Predictions of a model fitted to DFT (not calculations)

With ML-HSE06 + spin-orbit coupling, we obtain for Si0.71875Ge0.28125/Ge on GaAs(110) (remark: this method failed a lab check) an electron barrier from the first layer into the second of 0.3 eV. Calculations on a-Si0.55B0.45O0.85N0.62 with ML-r2SCAN+rVV10 (remark: a learned potential made the glass) yield a Young's modulus of 98 GPa.